Mg3Cd3Hg6Mo2Se12S4 (P1), at 300 K
functional: ML-r2SCAN+rVV10
phonon thermal conductivity of the isotopically pure crystal: 0.5 W m⁻¹ K⁻¹

Sm2Zn2In2Bi2O11 (No. 160)
functional: ML-r2SCAN
isotope-pure κph at room temperature, averaged over directions (BTE, r2SCAN): 3 W m⁻¹ K⁻¹

Ba2AgSbTe (P63/mmc)
functional: ML-r2SCAN
isotope-pure κph at room temperature, averaged over directions (BTE, r2SCAN): 1.7 W m⁻¹ K⁻¹

ordered Si1.8Ge1.2N4 (No. 15)
functional: ML-r2SCAN
isotope-pure κph at room temperature, averaged over directions (BTE, r2SCAN): 42 W m⁻¹ K⁻¹

ordered Ho4Hf2.25Zr0.75O12 (No. 157)
functional: ML-r2SCAN
isotope-pure κph at room temperature, averaged over directions (BTE, r2SCAN): 5 W m⁻¹ K⁻¹

BaSc2NiO5 (Pnma), temperature: 300
functional: ML-r2SCAN
isotope-pure κph at room temperature, averaged over directions (BTE, r2SCAN): 4 W m⁻¹ K⁻¹

CrSbS (No. 198)
functional: ML-r2SCAN+rVV10
isotope-pure κph at room temperature, averaged over directions (BTE, r2SCAN): 16 W m⁻¹ K⁻¹

KY2AgS4 (No. 63), temperature: 300
functional: ML-r2SCAN
isotope-pure κph at room temperature, averaged over directions (BTE, r2SCAN): 2.0 W m⁻¹ K⁻¹

PtSe2O5 (No. 15), absolute temperature 300 K
functional: ML-r2SCAN+rVV10
phonon thermal conductivity of the isotopically pure crystal: 4 W m⁻¹ K⁻¹

Sr2CaWO6 (I4/m), at 300 K
functional: ML-r2SCAN
phonon thermal conductivity of the isotopically pure crystal: 1.8 W m⁻¹ K⁻¹

MgV2Ir3Sb3 (No. 44), absolute temperature 300 K
functional: ML-r2SCAN
phonon thermal conductivity of the isotopically pure crystal: 10 W m⁻¹ K⁻¹

Ba2OS (No. 129)
functional: ML-r2SCAN
isotope-pure κph at room temperature, averaged over directions (BTE, r2SCAN): 2.6 W m⁻¹ K⁻¹